Estimated by a model fitted to DFT

Compound	System	Theory	Energy lowering upon pairing, In_B(+1) + v_B(0) → In_B–v_B(+1) [eV]
h-BN	In on B's site next to a vacancy of B	ML-predicted HSE06	4